Machine-learning estimates, not calculations

Ti3InN(110)/CuInSe2(101) by ML-estimated r2SCAN+rVV10 (remark: this method failed a lab check: work of separation) => work of separation per unit area 3.16 J m-2
HfSiS(001)/Ca2Sn(100) by ML-estimated r2SCAN+rVV10 (remark: this method failed a lab check: work of separation) => work of separation per unit area 0.75 J m-2
Ca2PI(10-14)/InAs(110) by ML-estimated r2SCAN+rVV10 => work of separation per unit area 0.69 J m-2
Pt3Sn(111)/Ga-terminated Ti2GaC(0001) (211 MAX structure) stack by ML-estimated r2SCAN+rVV10 (remark: this method has passed no lab check, and failed one on pairs that react) => interface separation energy 3.24 J m-2
ZrW2(111)/GaPO4(10-10) by ML-estimated r2SCAN+rVV10 (remark: this method failed a lab check: work of separation) => work of separation per unit area 2.28 J m-2
V5Si3(101)/CoSn(0001) by ML-estimated r2SCAN+rVV10 => work of separation per unit area 4.54 J m-2
Ga(010) on MoB(112) (α-MoB structure) by ML-estimated r2SCAN+rVV10 (remark: this method has passed no lab check, and failed one on pairs that react) => interface separation energy 2.63 J m-2
Ir(111)/Nb3Se4(10-10) by ML-estimated r2SCAN+rVV10 => work of separation per unit area 2.34 J m-2